ML estimates for possibly hypothetical materials

| Formula | Space group | Functional | Static relative permittivity |
|---|---|---|---|
| CuBe2BS4 | I-42m, tetragonal | ML-DFT (r2SCAN) | 7.8 |
| CuAs2F8 | C2/m, monoclinic | ML-r2SCAN+U+rVV10 and HSE06 | 8.2 |
| ordered MnSn0.5Si0.5O3 | Pna2_1, orthorhombic | ML-r2SCAN+U and HSE06 | 11.1 |
| K9Na6ZrNp3O20 | C2/c, monoclinic | ML-hybrid DFT (HSE06) | 10.7 |
| Li2ZnW2O8 | R-3, rhombohedral | ML-HSEsol | 12.2 |
| Os4ZnAl6Si | C2, monoclinic | ML-DFT (r2SCAN) | 41.8 |
| Ra10(PSe4)6S | P-3, trigonal | ML-DFT (r2SCAN) | 11.2 |
| Si3BP5 | P2_1, monoclinic | ML-r2SCAN+rVV10 | 12.1 |
| Ca4Ti2Si2Ni2O13 | Pmc2_1, orthorhombic | ML-r2SCAN+U, with HSE06's ε∞ | 13.3 |
| K7Na14AsP8 | P1, triclinic | ML-HSEsol | 13.5 |
| La3AgSiO7 | P6_3, hexagonal | ML-DFT (r2SCAN) | 17.4 |
| CsMg4B3N6 | Immm | ML-DFT (r2SCAN) | 7.8 |
| C2H6KN4O4V | Fdd2, orthorhombic | ML-r2SCAN and r2SCAN+rVV10 | 5.30 |
| beta-NaFeO2-type LiGaS2 | - | ML-r2SCAN+rVV10 | 7.3 |
| Mn(PO4)F | C2/m, monoclinic | ML-r2SCAN+U and HSE06 | 12.4 |
| BaLaPa2Br12 | P2_1/c, monoclinic | ML-r2SCAN and r2SCAN+rVV10 | 9.3 |
| CsAlI4 | Pnma | ML-r2SCAN and r2SCAN+rVV10 | 5.91 |
| La4As2O11 | P-1, triclinic | ML-DFT (r2SCAN) | 16.2 |
| La3(TeO6)(AlO3) | Pc, monoclinic | ML-DFT (r2SCAN) | 16.9 |
| Pb3TeO4I2 | Amm2, orthorhombic | ML-r2SCAN and HSE06 | 36.9 |
| AgFeBr4 | P2_1/c, monoclinic | ML-r2SCAN and r2SCAN+rVV10 | 7.2 |
| PdBe4(CN2)5 | I-4, tetragonal | ML-r2SCANh | 6.6 |
| Mg4Zn2Se3S3 | C2/m | ML-DFT (r2SCAN) | 13.5 |
| RbAgHfSe3 | P2_1/m, monoclinic | ML-DFT (r2SCAN) | 16.8 |